Estimated by a model fitted to DFT

surrogate hybrid DFT (HSE06) predicts that the F interstitial next to Sn at the Al position in sapphire (Al2O3) has a binding energy (positive if they attract) (Sn_Al(+1) + F_i(+1) → Sn_Al–F_i(+2)) of -0.3 eV.
surrogate hybrid DFT (HSE06) predicts that an O self-interstitial next to Sr at the Zr position in monoclinic ZrO2 (space group P2_1/c, monoclinic) has a binding energy (positive if they attract) (between neutral defects) of 1.5 eV.
surrogate hybrid DFT (HSE06) predicts that Ta at the Ca position next to N at the F position in fluorite CaF2 has a binding energy (positive if they attract) (N_F(-1) + Ta_Ca(+3) → N_F–Ta_Ca(+2)) of 3.16 eV.
ML-estimated hybrid DFT (HSE06) predicts that the Be interstitial next to Cu at the Hf position in monoclinic HfO2 (space group P2_1/c, monoclinic) has a binding energy (positive if they attract) (Fermi level at mid-gap) of 2.67 eV.
ML-estimated hybrid DFT (HSE06) gives N at the S position next to Li at the W position in 2H-WS2 a binding energy (positive if they attract) (Li_W(-2) + N_S(-1) → Li_W–N_S(-3)) of -0.49 eV.
ML-hybrid DFT (HSE06) gives the Be interstitial next to Ta at the Zr position in ZrHfO4 (space group Pc, monoclinic) (ordered mixed crystal) a binding energy (positive if they attract) (Ta_Zr(-1) + Be_i(0) → Ta_Zr–Be_i(-1)) of 0.72 eV.
surrogate hybrid DFT (HSE06) gives an O self-interstitial next to Nb at the Y position in cubic Y2O3 a binding energy (positive if they attract) (Nb_Y(+1) + O_i(-2) → Nb_Y–O_i(-1)) of 0.92 eV.
estimated hybrid DFT (HSE06) predicts that the F interstitial next to substitutional N in Ge has a binding energy (positive if they attract) (N_Ge(+1) + F_i(-1) → N_Ge–F_i(0)) of 1.13 eV.
ML-hybrid DFT (HSE06) gives Cd on Zn's site next to Se on O's site in InGaZnO4 (space group P2/m) (an ordered alloy) a binding energy (positive if they attract) (Cd_Zn(0) + Se_O(0) → Cd_Zn–Se_O(0)) of 0.02 eV.
estimated hybrid DFT (HSE06) gives Cd on Ga's site next to interstitial K in wurtzite GaN (space group P63mc) a binding energy (positive if they attract) (Fermi level at mid-gap) of 0.64 eV.
ML-hybrid DFT (HSE06) gives N at the O position next to La at the Sn position in rutile SnO2 a binding energy (positive if they attract) (between neutral defects) of 0.5 eV.
ML-predicted hybrid DFT (HSE06) predicts that the C interstitial next to Ga at the O position in sinoite (Si2N2O) has a binding energy (positive if they attract) (Ga_O(-1) + C_i(0) → Ga_O–C_i(-1)) of 2.21 eV.
ML-estimated hybrid DFT (HSE06) gives Te at the O position next to Be at the Ga position in beta-Ga2O3 (space group C2/m, monoclinic) a binding energy (positive if they attract) (Be_Ga(-1) + Te_O(+2) → Be_Ga–Te_O(+1)) of 2 eV.
ML-estimated hybrid DFT (HSE06) predicts that the Be interstitial next to Cl at the C position in 3C-SiC (space group F-43m, cubic) has a binding energy (positive if they attract) (Cl_C(+3) + Be_i(+2) → Cl_C–Be_i(+5)) of -2.43 eV.
ML-hybrid DFT (HSE06) gives substitutional Sc next to substitutional Sb in Si a binding energy (positive if they attract) (Fermi level at the conduction band's bottom) of 0.7 eV.
ML-predicted hybrid DFT (HSE06) gives a vacancy of O next to a vacancy of Si in HfSiO4 (space group I41/amd) a binding energy (positive if they attract) (v_O(+1) + v_Si(-4) → v_O–v_Si(-3)) of 3.35 eV.